Formula & Symmetry & System & Method & Remark & Result \\
\hline
Rb4Li2TbScBr12 & R-3 & - & ML-r2SCAN+rVV10 & 4f levels left out & estimated E$_{g}$ 3.75 eV \\
cobalt (0001) deposited on yttrium orthovanadate (100) (zircon type) & - & - & ML-r2SCAN+rVV10 with HSE06 band edges & - & n-type Schottky barrier 0.44 eV \\
Al$_{0.375}$Ga$_{0.625}$As/Si$_{0.0625}$Ge$_{0.9375}$ heterojunction, (110) orientation, at the in-plane lattice constant of InP & - & - & ML-HSE06 + spin-orbit coupling & this method failed a lab check & hole barrier from Al$_{0.375}$Ga$_{0.625}$As into Si$_{0.0625}$Ge$_{0.9375}$ -0.71 eV \\
amorphous Cu40La35Ge25 oxide & - & - & ML-r2SCAN+rVV10 & a learned potential made the glass & energy of formation -2.39 eV per atom \\
crystalline Cu$_{3}$Ti/a-Al$_{2}$O$_{3}$ stack, with 4.5 O/nm² at the interface & - & - & ML-r2SCAN & a learned potential made the glass; this method failed a lab check & Φ$_{m}$,eff 4.52 eV \\
Ti$_{4}$Au$_{3}$ & R-3, #148 & (0001) facet & ML-r2SCAN & - & E$_{surf}$ 1.55 J m-2 \\
Na$_{2}$GeTe$_{3}$ & P2$_{1}$/c, #14 & V$_{Te}$[0] defect, Te-rich & ML-r2SCAN+rVV10 & - & defect formation energy 0.84 eV \\
CuIn$_{4}$BSe$_{8}$ & F-43m, #216 & (310) facet & ML-r2SCAN & - & E$_{surf}$ 0.28 J m-2 \\
chromium (110) contact to 1L-MoSi$_{2}$N$_{4}$ & - & - & ML-r2SCAN+rVV10 & - & unrelaxed separation energy per unit area 0.98 J m-2 \\
AgTi$_{3}$Te$_{6}$ & P-31m, #162 & (2-1-12) facet & ML-r2SCAN & - & electron work function 4.85 eV \\
SrHf0.25Sn0.75O3/KTaO3 on SrGeO3(001) & - & - & an ML model of a dielectric-dependent hybrid + spin-orbit coupling & this method failed a lab check & electron barrier from SrHf$_{0.25}$Sn$_{0.75}$O$_{3}$ into KTaO$_{3}$ -1.64 eV \\
K$_{2}$NaTcO$_{4}$ & I-4, #82 & Al$_{K}$ defect & ML-DD-RSH-CAM & further charges may be stable & ε(0/-1) − E$_{v}$ 4.13 eV \\